A fitted model's guesses for real and hypothetical materials (not calculations):

When Ta1 Zn2 (C222₁, orthorhombic) is calculated with ML-r2SCAN, the estimated bandgap energy is 0.00 eV.
When MgHfZr2 (P4/mmm) is calculated with ML-PBEsol, the estimated bandgap energy is 0.00 eV.